# Output of a DFT surrogate (not calculations)

Q: What does ML-r2SCAN+rVV10 give for PuNbSe₄ (C2/m)?
A: The mean imaginary part of the interband dielectric function from 800 to 2500 nm is 11.7.

Task: estimate the ML-r²SCAN result for Hf₃Al₇ (C2/m).
Answer: spectral reflectance R(λ) at 550 nm 54.9 %

Task: estimate the ML-r²SCAN result for ReAg₆As₂PO₁₃ (P4₁22).
Answer: r2SCAN band gap without spin-orbit coupling 0.80 eV

Task: estimate the ML-r²SCAN result for KCaSb (F-43m).
Answer: E_coh 2.77 eV atom⁻¹

Q: What does ML-r²SCAN give for the (011) surface of Sc2P2S6 (P21/c) (from the bulk band edges)?
A: The electron affinity χ is 4.35 eV.

Task: estimate the ML-r²SCAN result for FeCo3Ge12 (R-3c).
Answer: predicted band gap with SOC 0.00 eV

Q: What does ML-r²SCAN give for La₃Ir₂Sn₄ (C2/m)?
A: The L* is 74.0.

Task: estimate the ML-r²SCAN result for Sc₄Pt₃O₈S₄ (C2).
Answer: average volume per atom 13.8 A^3/atom

Q: What does ML-r²SCAN give for Hf₇Tc₇Mo₇Pt₅Rh₃ (C2)?
A: The mean imaginary part of the interband dielectric function from 800 to 2500 nm is 54.7.

Task: estimate the ML-r²SCAN result for FeNi₄LiAl₂ (P4/mmm).
Answer: E_coh 4.40 eV atom⁻¹

Q: What does ML-r²SCAN give for HgHfTeO₆ (P312)?
A: The ionic dielectric constant ε_ion is 11.1.

Task: estimate the ML-r2SCAN+U shifted to the HSE06 gap result for NaFr2Co2F7 (C2).
Answer: 589 nm absorption coefficient due to k-conserving transitions 0.0 per μm

Q: What does ML-r²SCAN give for CaLaZnY (P3m1)?
A: The stiffness matrix element C12 is 23 GPa.

Q: What does ML-r²SCAN give for LaZnAl (C2/m)?
A: The spectral reflectance R(λ) at 633 nm is 58.7 %.

Task: estimate the ML-r²SCAN result for Sr6La2InIr2Au (R-3m).
Answer: ε″ (interband, 5 eV) 3.88

Q: What does ML-r²SCAN give for a (111)-oriented CePd₂Sn surface (Fm3̄m)?
A: The isotropic surface stress f (tensile positive) is 1.52 N/m.